Approximate values: calculated results with some random noise added.

Next is substitutional As on the N site at the In0.25Ga0.75N/GaN(0001) interface (0.71·10¹⁴ at./cm²), where approximate r²SCAN puts the impurity segregation energy (interface minus bulk In0.25Ga0.75N) at 0.0 eV.
Q: What is the approximate r²SCAN ΔE vs. main interface site (Ga site, 3rd atomic layer of GaAs) for Zn in place of Ga or In at the interface of In0.25Ga0.75As on GaAs(001) (1.56×10¹⁴ per cm²)? A: 0.08 eV.
Based on approximate HSE06, the pair binding energy ((Ag_Zn-Si_Zn)•• formed from Ag_Zn× + Si_Zn••, energy cost of separating the pair) for a pair made of substitutional Ag on the Zn site and substitutional Si on the Zn site in B4 ZnO is estimated at about 0.66 eV.
Entry for a pair made of substitutional Ge on the Si site and a Si monovacancy in β-Si3N4 (remark: Ge_Si–v_Si can rearrange into a lower defect): approximate r²SCAN (−1/−2) level relative to the valence band maximum = about 0.6 eV.
Evaluating the solute energy within In0.25Ga0.75N referenced to that within GaN for substitutional C on the N site at the In0.25Ga0.75N/GaN(0001) interface (2.85·10¹⁴ at./cm²) with approximate HSE06 gives about -0.2 eV.
Applied to substitutional Mg on Ge or Si sites at the Ge/Si(110) interface (1.59·10¹⁴ at./cm²), approximate r²SCAN gives the interfacial segregation energy (Ge bulk reference) as about 0.1 eV.
Approximate r²SCAN puts the vacancy formation energy for Au migration by the vacancy mechanism in W (Im-3m, bcc, on W's site, paired with a vacancy of W) at about 4.01 eV.
Checked the approximate HSE06 pair binding energy ((Lu_Hf-Ti_Hf)′′′ formed from Lu_Hf′ + Ti_Hf′′, energy cost of separating the pair) for a pair made of substitutional Lu on the Hf site and substitutional Ti on the Hf site in monoclinic HfO2 (No. 14) and got -0.3 eV.
Going by approximate r²SCAN, the three-dimensional diffusion barrier (upper limit) for the La–vacancy pair moving on the Hf sublattice in polar orthorhombic HfO2 (-5 charge state) (remark: The r2SCAN search in 96 sites also met a path whose top is at only about 2.7 eV) should be 4.1 eV.
Approximate LDA (VASP, on a learned potential's structure) puts the segregation energy per defect for Mo Σ7(123) GB + C_i (site 1) at -2.18 eV.
For reference, the approximate r²SCAN (VASP, relaxed) n-SBH change for a-Ti0.50Si0.50/Si contact sample #7 with Si-site P in the film (site #1, neighbors 3 × Ti, 2 × Si) is -0.1 eV.
We report the approximate r²SCAN dopant–vacancy binding energy (positive for a bound pair) for Cr migration by the vacancy mechanism in Ti (P63/mmc, hcp, on Ti's site, paired with a vacancy of Ti) as about 0.1 eV.
The entry for a pair made of substitutional Al on the Si site and substitutional Cl on the C site in 4H-SiC records the approximate HSE06 pair binding energy (neutral defects, energy cost of separating the pair) as about 3.67 eV.
If approximate HSE06 with spin–orbit coupling is used for Al0.75Ga0.25As/AlAs0.5625P0.4375 grown on AlAs0.5625P0.4375(001), the resulting barrier height for holes going from the first layer to the second layer is about 0.25 eV.
With exchange and correlation described by approximate PBE0, the pair binding energy ((Na_Ca-F_i)′′ formed from Na_Ca′ + F_i′, energy cost of separating the pair) for Na on Ca's site next to interstitial F in CaF2 (Fm-3m) is about -0.15 eV.
Going by approximate HSE06, the solute energy within Al0.25Ga0.75N referenced to that within GaN for substitutional Se on the N site at the Al0.25Ga0.75N/GaN(0001) interface (2.85·10¹⁴ at./cm²) should be about 0.24 eV.
